Approximate values from a learned model for real and hypothetical materials (not simulated directly)

We ran ML-r²SCAN on a Co1 Cr7 Ir6(14-50) slab (space group R-3, #148) and found that its work function is 4.67 eV.